Estimates for ideal, clean interfaces

## palladium diantimonide (110) [Pa-3]/palladium sulfide (101) [P4<sub>2</sub>/m]
surrogate r2SCAN+rVV10 results
remark: this method failed a lab check: work of separation
work of separation per unit area: 1.84 J/m^2

## Ni(111) on Nb2O5(111) (B-type pentoxide structure)
surrogate r2SCAN+rVV10 results
remark: this method failed a lab check: a work of adhesion's change between two substrates
interface separation energy: 1.26 J/m^2

## tin (100)–osmium dioxide (101) interface
surrogate r2SCAN+rVV10 results
remark: this method has passed no lab check, and failed one on pairs that react
interface separation energy: 1.33 J/m^2

## LaMg<sub>3</sub> (110) [Fm-3m]/gallium antimonide (110) [F-43m]
surrogate r2SCAN+rVV10 results
remark: this method failed a lab check: work of separation
work of separation per unit area: 1.55 J/m^2

## rubidium azide (001) [I4/mcm]/Hg<sub>3</sub>S<sub>2</sub>Cl<sub>2</sub> (100) [I2<sub>1</sub>3]
surrogate r2SCAN+rVV10 results
work of separation per unit area: 0.4 J/m^2

## palladium (001)–V-ended vanadium aluminum carbide (0001) interface
surrogate r2SCAN+rVV10 results
remark: this method has passed no lab check, and failed one on pairs that react
interface separation energy: 5.22 J/m^2

## antimony selenide (100) [Pnma]/copper scandium oxide (11-20) [P6<sub>3</sub>/mmc]
surrogate r2SCAN+rVV10 results
work of separation per unit area: 0.39 J/m^2

## FeCo (110) [Pm-3m]/dizirconium silicide (001) [I4/mcm]
surrogate r2SCAN+rVV10 results
work of separation per unit area: 4.05 J/m^2

## Pm-3m Ni3Ge(110) on Im-3m Nb(100)
surrogate r2SCAN+rVV10 results
work of separation per unit area: 4.9 J/m^2

## magnesium (10-10) [P6<sub>3</sub>/mmc]/cobalt digermanide (110) [Cmce]
surrogate r2SCAN+rVV10 results
work of separation per unit area: 1.96 J/m^2

## bismuth ruthenate (111) [Fd-3m]/argon (111) [Fm-3m]
surrogate r2SCAN+rVV10 results
remark: this method failed a lab check: work of separation
work of separation per unit area: 0.21 J/m^2

## P42/mnm MoO2(001) on Pm-3m TbMg(100)
surrogate r2SCAN+rVV10 results
work of separation per unit area: 3.82 J/m^2

## I4/mmm TaNi2(001) on I4/mmm WSi2(110)
surrogate r2SCAN+rVV10 results
work of separation per unit area: 4.65 J/m^2

## Sr(001) on VSi2(11−21) (C40 structure)
surrogate r2SCAN+rVV10 results
remark: this method has passed no lab check, and failed one on pairs that react
interface separation energy: 1.58 J/m^2

## NbRu (110) [P4/mmm]/AlO<sub>2</sub>H (100) [Pnma]
surrogate r2SCAN+rVV10 results
remark: this method failed a lab check: work of separation
work of separation per unit area: 1.21 J/m^2

## C2/m CuAl(10-1) on Im-3m Cr(100)
surrogate r2SCAN+rVV10 results
work of separation per unit area: 3.18 J/m^2

## Mo<sub>2</sub>GaC (0001) [P6<sub>3</sub>/mmc]/PrPt<sub>2</sub> (110) [Fd-3m]
surrogate r2SCAN+rVV10 results
work of separation per unit area: 3.91 J/m^2

## HfRu (110) [Pm-3m]/TbMg (110) [Pm-3m]
surrogate r2SCAN+rVV10 results
work of separation per unit area: 2.93 J/m^2

## niobium (110)–ZrO2-ended barium zirconate (001) interface
surrogate r2SCAN+rVV10 results
remark: this method failed a lab check: a work of adhesion's change between two substrates
interface separation energy: 1.75 J/m^2

## barium iodide (001) [Pnma]/indium monoselenide (0001) [R3m]
surrogate r2SCAN+rVV10 results
work of separation per unit area: 0.2 J/m^2

## indium (101) [I4/mmm]/zirconium (10-11) [P6<sub>3</sub>/mmc]
surrogate r2SCAN+rVV10 results
work of separation per unit area: 2.8 J/m^2

## Im-3m Na(111) on I41md NbP(101)
surrogate r2SCAN+rVV10 results
work of separation per unit area: 1.78 J/m^2

## zirconium silicon sulfide (001) [P4/nmm]/erbium (10-10) [P6<sub>3</sub>/mmc]
surrogate r2SCAN+rVV10 results
work of separation per unit area: 2.22 J/m^2

## Fm-3m Li3Sb(100) on P212121 Ag2SiO3(001)
surrogate r2SCAN+rVV10 results
work of separation per unit area: 2.42 J/m^2

## scandium monoselenide (100) [Fm-3m]/cadmium cyanamide (11-20) [R-3m]
surrogate r2SCAN+rVV10 results
remark: this method failed a lab check: work of separation
work of separation per unit area: 1.04 J/m^2

## zinc gallate (110) [Fd-3m]/lanthanum lutetium oxide (100) [Pnma]
surrogate r2SCAN+rVV10 results
work of separation per unit area: 2.64 J/m^2

## titanium trialuminide (001) [I4/mmm]/TmAu (110) [Pm-3m]
surrogate r2SCAN+rVV10 results
work of separation per unit area: 2.62 J/m^2

## silver (100) [Fm-3m]/tantalum carbide (100) [Fm-3m]
surrogate r2SCAN+rVV10 results
work of separation per unit area: 1.71 J/m^2

## tungsten monoboride (001) [I4<sub>1</sub>/amd]/Ag<sub>2</sub>ZnSiS<sub>4</sub> (010) [Pc]
surrogate r2SCAN+rVV10 results
remark: this method failed a lab check: work of separation
work of separation per unit area: 1.28 J/m^2

## P63/mmc Ti3Al(10-10) on P-3m1 SrMg2N2(10-11)
surrogate r2SCAN+rVV10 results
remark: this method failed a lab check: work of separation
work of separation per unit area: 2.13 J/m^2

## copper zinc germanium sulfide (001) [I-42m]/sodium nitrate (10-11) [R-3c]
surrogate r2SCAN+rVV10 results
work of separation per unit area: 0.32 J/m^2

## Pt<sub>2</sub>B (0001) [P6<sub>3</sub>/mmc]/zinc oxide (11-20) [P6<sub>3</sub>mc]
surrogate r2SCAN+rVV10 results
remark: this method failed a lab check: work of separation
work of separation per unit area: 1.76 J/m^2